Output of a DFT surrogate for materials that may not exist (not simulated directly)

| compound | method | remark | density [g/cm³] |
|---|---|---|---|
| amorphous In0.9K0.1Ox | ML-r2SCAN+rVV10 | a learned potential made the glass | 6.54 |